Estimated by a model fitted to DFT

{"compound": "α-quartz SiO2", "system": "complex of interstitial Li and a Li interstitial", "method": "estimated HSE06", "remark": "shallow levels aren't counted", "transition level below conduction band (+2/0) [eV]": 2.81}
{"compound": "2H-WSe2", "space_group": "P63/mmc", "system": "Ba_W-Ti_W pair", "method": "ML-predicted HSE06", "remark": "shallow levels aren't counted", "position of the -1/-2 level above the VBM [eV]": 0.9}
{"compound": "4H-SiC", "space_group": "P6_3mc", "system": "Sn-for-C substitution neighboring a vanadium-for-C substitution", "method": "surrogate hybrid DFT (HSE06)", "pair binding energy for EF at midgap (energy cost of separating the pair) [eV]": 0.36}
{"compound": "HfZrO4", "space_group": "Pc", "system": "complex of indium at a zirconium site and a Cu_i interstitial, an ordered alloy", "method": "ML-estimated HSE06", "binding energy (positive if they attract) (Fermi level at the host's own trapped hole's level) [eV]": 0.27}
{"compound": "polar orthorhombic HfO2", "space_group": "Pca21", "system": "complex of In on the Hf site and La at a Hf site", "method": "ML-estimated HSE06", "complex binding energy with E_F at mid-gap [eV]": -0.09}
{"compound": "BeO", "space_group": "P63mc", "system": "F(O) diffusing via V(O) in the +3 charge state, wurtzite", "method": "ML-predicted HSE06", "energy barrier for diffusion (excluding formation) [eV]": 1.84}
{"compound": "CdTe", "space_group": "F-43m", "system": "Sb on interstitial sites with charge +5, zinc-blende", "method": "surrogate r2SCAN", "migration barrier [eV]": 1.58}
{"compound": "germanium", "system": "interstitial Mn beside Sn on the Ge site", "method": "ML-estimated HSE06", "binding energy (positive if they attract) (Sn_Ge(0) + Mn_i(+2) → Sn_Ge–Mn_i(+2)) [eV]": 0.07}
{"compound": "antiferrodistortive SrTiO3", "system": "complex of Te substituting for O and a Co interstitial", "method": "surrogate HSE06", "E_B (neutral) [eV]": 0.19}
{"compound": "TaC", "space_group": "Fm-3m", "system": "chromium migration by the vacancy mechanism, rock-salt, on Ta's site, paired with a vacancy of Ta", "method": "surrogate r2SCAN", "migration energy [eV]": 4.56}
{"compound": "zinc-blende GaAs", "space_group": "F-43m", "system": "complex of O occupying one As site and Fe on the Ga sublattice at nearest-neighbour separation", "method": "ML-predicted HSE06", "complex binding energy with E_F at the conduction band's bottom [eV]": 0.28}
{"compound": "wurtzite ZnO", "system": "Sr on Zn's site next to interstitial Cr", "method": "estimated HSE06", "binding energy of the complex formed via Sr_Zn(0) + Cr_i(+3) → Sr_Zn–Cr_i(+3) [eV]": 0.06}
{"compound": "rutile GeO2", "system": "first-neighbour pair formed by the Cl_O substitutional defect and the Li-on-Ge substitution", "method": "ML-HSE06", "pair binding energy at total charge -2 [eV]": 2.15}
{"compound": "θ-Al2O3", "system": "Sr interstitial with charge +2", "method": "ML-HSE06", "activation energy for migration [eV]": 1.06}
{"compound": "rutile SnO2", "system": "vacant Sn site next to a Co interstitial", "method": "ML-HSE06", "binding energy (positive if they attract) (Fermi level at the valence band's top) [eV]": 2.4}
{"compound": "wurtzite GaN", "system": "Fe_i defect next to a single Be atom replacing Ga", "method": "estimated HSE06", "remark": "shallow levels aren't counted", "E(+2/+1) − E_VBM [eV]": 0.37}
{"compound": "cubic BAs", "system": "Ca_B substitution next to Ta on the B site", "method": "ML-estimated HSE06", "binding energy at E_F = the valence band's top [eV]": 0.38}
{"compound": "bixbyite In2O3", "space_group": "Ia-3", "system": "extra, interstitial potassium atom beside interstitial hydrogen", "method": "ML-HSE06", "binding energy of the pair in charge state +2 [eV]": -0.19}
{"compound": "bixbyite Y2O3", "system": "indium replacing an yttrium atom next to a Nb_Y substitution", "method": "ML-estimated HSE06", "binding energy for In_Y(0) + Nb_Y(+1) → In_Y–Nb_Y(+1) [eV]": 0.19}
{"compound": "wurtzite AlN", "system": "Sn_Al substitutional defect and a single Al vacancy on neighbouring sites", "method": "ML-estimated HSE06", "remark": "shallow levels aren't counted", "0/-1 ionization level above the VBM [eV]": 2.04}
{"compound": "zinc-blende SiGe", "space_group": "F-43m", "system": "complex of substitutional Zn on the Ge site and B on the Ge sublattice at nearest-neighbour separation, an ordered alloy", "method": "ML-estimated HSE06", "Fermi-level-dependent binding energy at mid-gap [eV]": -0.54}
{"compound": "tetragonal ZrO2", "system": "interstitially diffusing Pt in the +2 charge state", "method": "ML-estimated r2SCAN", "energy barrier for diffusion (excluding formation) [eV]": 2.24}
{"compound": "HfSiO4", "system": "Te(O) diffusing via V(O) with charge 0, zircon-type", "method": "ML-predicted r2SCAN", "migration barrier [eV]": 4.2}
{"compound": "zinc-blende GaSb", "system": "Hf_Ga with a neighbouring V_Ga carrying total charge +2", "method": "estimated HSE06", "long-range migration barrier [eV]": 1.89}
{"compound": "ZnSe", "system": "Co(i) with charge +1, zinc-blende", "method": "estimated r2SCAN", "migration barrier [eV]": 0.46}
{"compound": "diamond", "system": "Sb on the C site next to Si in place of one C atom", "method": "ML-estimated HSE06", "binding energy of the complex formed via Sb_C(+1) + Si_C(0) + 2 e⁻ → Sb_C–Si_C(-1) [eV]": -2.01}
{"compound": "zinc-blende AlAs", "system": "complex of fluorine on the arsenic site and a Se_As substitution", "method": "estimated HSE06", "equilibrium binding energy at mid-gap [eV]": 0.5}
{"compound": "zinc-blende GaP", "system": "W_Ga-V_P pair", "method": "ML-HSE06", "remark": "shallow levels aren't counted", "transition level above valence band (+3/+2) [eV]": 0.02}
{"compound": "β-Ga2O3", "system": "single La atom replacing Ga and interstitial Cu on neighbouring sites", "method": "ML-HSE06", "binding energy (positive if they attract) (Fermi level at the conduction band's bottom) [eV]": 0.42}
{"compound": "diamond cubic Si", "space_group": "Fd-3m", "system": "N on Si's site next to interstitial Co", "method": "estimated HSE06", "binding energy (positive if they attract) (Fermi level at the valence band's top) [eV]": 0.18}
{"compound": "YOF", "space_group": "R-3m", "system": "Mn on interstitial sites in the +3 charge state, rhombohedral", "method": "surrogate HSE06", "migration barrier [eV]": 1.96}
{"compound": "hexagonal La2O3", "space_group": "P-3m1", "system": "complex of germanium at a lanthanum site and rhenium at a lanthanum site", "method": "estimated HSE06", "remark": "shallow levels aren't counted", "transition level above valence band (0/-1) [eV]": 3.84}